Crystal	Space group	Case	Method	Remark	Result
Al1 Ir1 Zn1 Zr1	F-43m	-	ML-r2SCAN	-	energy separation between the two highest valence bands 0.000 eV
Sc4RhBi2Al	R-3m	-	ML-r2SCAN	-	ε″ (interband, 2 eV) 17.1
Rb2H6TeO6Cl2	P21/c	-	ML-r2SCAN shifted to the HSE06 gap	-	birefringence in the long-wavelength limit 0.0261
Sr3Al4Ni2Ag9	R-3	-	ML-r2SCAN	-	Fermi-level density of states 0.457 per eV per atom
Co3 Hf2 Mn1	R-3m	-	ML-r2SCAN	-	optical dielectric constant (real part, 633 nm) 0.7
Bi1 Na1 O8 S2	C2/m	-	ML-r2SCAN shifted to the HSE06 gap with spin–orbit coupling	-	Abbe number 30.2
Y5Al3Ga2Sn5S20	I-42m	at 300 K	ML-r2SCAN	-	percentage share of four-phonon interactions in the scattering of heat-conducting phonons 12.1
Cu4 Ga5 Pt6 W5	I4mm	-	ML-r2SCAN	-	stiffness coefficient c44 96.1 GPa
Ag4 Au15 Ca6 Pd8 Sr9	Cm	-	ML-r2SCAN	-	unscreened intraband plasma energy 3.32 eV
Ba1 Sc1 Sn1	P4/nmm	-	ML-r2SCAN	-	modulus of hydrostatic compression 34 GPa
In2 Pd3 Zn1	P4/mmm	-	ML-r2SCAN	-	reflectivity at 650 nm 74.8 %
Ca8 Ga1 Pt2	C2/m	-	ML-r2SCAN	-	Fermi-level density of states 0.598 per eV per atom
CaAgIn6	Cmmm	-	ML-r2SCAN	-	reflectivity at 633 nm 83.7 %
Si4 Ti5 Zr1	P-3m1	-	ML-r2SCAN	-	density 4.59 g/cm³
Ag2SnTe2S	Cmc21	neutral Sn vacancy, Sn-rich	ML-r2SCAN+rVV10	-	total moment difference (final − initial) 0.00 μB
Al2 B6 Cu4 Se15 Sr1	P-1	-	ML-r2SCAN	-	specific heat at constant volume at 298 K 0.364 J/(g K)
In2 Mg1 Se4	I-42m	-	ML-r2SCAN+rVV10	-	vibrational energy at 0 K 28.3 meV per atom
Fr2NaAl3F12	R-3m	-	ML-r2SCAN shifted to the HSE06 gap	-	Abbe number 113
O6 Sb1 Sr2 V1	Cmc2_1	-	ML-r2SCAN	-	r2SCAN band gap without spin-orbit coupling 2.96 eV
Hf2ZnSi3	R-3m	-	ML-r2SCAN	-	stiffness coefficient c11 250 GPa
Au12 Bi12 Ca11 In10	P3	-	ML-r2SCAN	-	ε″ (interband, 2 eV) 23.5
Mo1 Re1 Ti1	Cmcm	-	ML-r2SCAN	-	total density of states (TDOS) at E_F 0.443 per eV per atom
Ho1 O4 Sb1	C2/c	N_{O}, in the growth environment that most promotes this defect	ML-r2SCAN with HSE06 band edges	further charges may be stable	formation energy at the VBM for charge state 0 3.54 eV
AlGa5	P-62m	-	ML-r2SCAN	-	longitudinal wave speed c_L 3.58 km s⁻¹